Formula & Space group & System & Functional & Remark & Result \\
\hline
Co in Pd at 900 K & - & - & ML-DFT (r2SCAN) & - & grain boundary segregation free energy -0.17 eV \\
a-Se-Ge-S (25 at.% Ge and 18 at.% S, balance Se) & - & - & ML-DFT (r2SCAN) & a learned potential made the glass & static relative permittivity ε$_{r}$ 6.96 \\
orthorhombic Ge$_{2}$Pd$_{5}$Au & Imma & - & ML-DFT (r2SCAN) & without LO-TO splitting & highest-frequency Γ mode without LO–TO splitting 234 cm⁻¹ \\
tetragonal SrPtAl$_{6}$ & P4/mmm & - & ML-DFT (r2SCAN) & - & plasma frequency 5.12 eV \\
cubic SrSe & Fm$\bar{3}$m & Li$_{Sr}$ & ML-r2SCAN+rVV10 with HSE06 band edges & further charges may be stable & (0/-) acceptor level above the valence band 0.46 eV \\
Ca2BN2H & P21/m & (001) surface & ML-DFT (r2SCAN) & - & E$_{vac}$ − E$_{VBM}$ 4.76 eV \\
rhombohedral Rb$_{4}$CdI$_{6}$ & R$\bar{3}$c & (01$\bar{1}$2) surface plane, from the bulk band edges & ML-r2SCAN+rVV10 & - & E$_{vac}$ − E$_{VBM}$ 5.34 eV \\
LaSc7O12 & C2/c & O vacancy & ML-hybrid DFT (HSE06) & further charges may be stable & (0/-) acceptor level above the valence band 4.98 eV \\
PtSn on AlP(110) & - & - & ML-r2SCAN with HSE06 band edges & this method failed a lab check & barrier height Φ$_{Bn}$ 0.92 eV \\
Mg impurity in Ti at T = 550 K & - & - & ML-DFT (r2SCAN) & - & grain boundary segregation free energy -0.17 eV \\
orthorhombic ZnAl$_{2}$SiN$_{4}$ & Pmn2$_{1}$ & (010) surface plane & ML-DFT (r2SCAN) & - & E$_{vac}$ − E$_{VBM}$ 5.70 eV \\
triclinic Ag$_{2}$Cu$_{3}$F$_{8}$ & P$\bar{1}$ & - & ML-r2SCAN+U & - & estimated bandgap energy 1.71 eV \\
orthorhombic Ca$_{6}$Pt$_{2}$In & Immm & (110) surface plane & an ML model of the study of adsorption in HSE06 (starting from r2SCAN's structures) & - & HSE06 adsorption energy of S -2.79 eV \\
tetragonal AgGa$_{2}$PS$_{2}$ & I$\bar{4}$m2 & - & ML-r2SCAN+rVV10 & - & average LTC at room temperature excluding isotope scattering, from r2SCAN Boltzmann transport calculations 2.29 W m-1 K-1 \\
SrTiO$_{3}$(100) covered by Ba$_{2}$In$_{2}$O$_{5}$(100) & - & - & ML-r2SCAN+rVV10 with HSE06 band edges & - & band offset VBM(film) − VBM(substrate) 1.80 eV \\
hexagonal Sn & P6$_{3}$/mmc & dilute-limit Zn incorporation & ML-DFT (r2SCAN) & - & E$_{sol}$ relative to the pure solute element 0.56 eV \\
triclinic BiCF & P$\bar{1}$ & (110) surface plane & ML-r2SCAN+rVV10 & - & work function Φ 3.97 eV \\
tetragonal HfZrPdAu & P4mm & (201) surface plane & ML-DFT (r2SCAN) & - & r2SCAN-calculated hydrogen adsorption energy ΔE_H -0.93 eV \\
MgGaF5 & Immm & (114) surface & ML-DFT (r2SCAN) & - & E$_{vac}$ − E$_{VBM}$ 9.47 eV \\
orthorhombic KCuZrSe$_{3}$ & Cmcm & Zr vacancy hopping, ion charge: 2, path: the easiest & ML-r2SCAN+rVV10 on a learned potential's paths & - & E$_{m}$ 1.65 eV \\
trigonal Cu$_{2}$Mg$_{11}$S$_{12}$ & P$\bar{3}$m1 & - & ML-hybrid DFT (HSE06) & - & high-frequency relative permittivity 5.07 \\
amorphous In44Al39Sn10Zn7 oxide & - & - & ML-r2SCAN+rVV10 & a learned potential made the glass & formation energy per atom -2.31 eV atom⁻¹ \\
InP–AlAsP (P content 62.5%) heterointerface, pseudomorphic on GaAs(110) & - & - & ML-HSE06 + SOC & this method failed a lab check & band offset CBM(second layer) − CBM(first layer) 0.11 eV \\
tetragonal Li$_{2}$CaSiSe$_{4}$ & I$\bar{4}$2m & (001) surface plane, from the bulk band edges & ML-hybrid DFT (HSE06) & - & E$_{vac}$ − E$_{VBM}$ 5.43 eV \\